formula, symmetry, functional, minimum plasma energy ħω_p [eV]
SiRhAu2, P-3, ML-r²SCAN, 3.48
Sr9Ge3N2, No. 164, ML-r²SCAN, 1.66
PtZn15, No. 187, ML-r²SCAN, 6.35
Sn4TeO4, No. 87, ML-r2SCAN+rVV10, 1.85
Y6Si8PtRh3, No. 129, ML-r²SCAN, 1.77
ScTiAu8C2, No. 164, ML-r²SCAN, 3.18
Ca2MgSc3Ge4, No. 115, ML-r²SCAN, 1.04
Sm2NiRh, P21/m, ML-r²SCAN, 3.23
YLa4Mg, No. 123, ML-r²SCAN, 1.93
La7V2Sn3, No. 65, ML-r²SCAN, 1.37
K6Mg6GaSi2Ge2, No. 99, ML-r²SCAN, 0.15
Mg4Mn3Co, No. 47, ML-r²SCAN, 2.68